Output of a DFT surrogate for real and hypothetical materials

CuCdAlSe3 (C2221), (011) surface; ML-r2SCAN+rVV10; E_surf: 0.56 J/m²
RhO2 on H-terminated diamond(111); ML-r²SCAN; interfacial energy: 0.38 J/m²